Estimates for ideal, clean interfaces

Crystal, Functional, Remark, Result
orthorhombic NiGe(101) deposited on trigonal SrMg₂Sb₂(0001), estimated r²SCAN+rVV10, this method failed a lab check: work of separation, work per unit area to separate the interface into two free surfaces 1.52 J m⁻²
Cr(110)/Si-ended V₃Si(111) interface, estimated r²SCAN+rVV10, "this method has passed no lab check, and failed one on pairs that react", reversible work per unit area to separate the interface into two free surfaces 3.93 J m⁻²
rutile RuO₂(100) deposited on α-SnWO₄(010), estimated r²SCAN+rVV10, this method failed a lab check: work of separation, work per unit area to separate the interface into two free surfaces 0.45 J m⁻²
Pm-3m Ba3SnO(100) on P63/mmc Re(10-10), estimated r²SCAN+rVV10, -, work per unit area to separate the interface into two free surfaces 2.11 J m⁻²